A fitted model's guesses for real and hypothetical materials:

When triclinic Ba4Sr5Ca6La5S4 (P-1) is calculated with ML-r2SCAN meta-GGA, the shear modulus G is 10 GPa.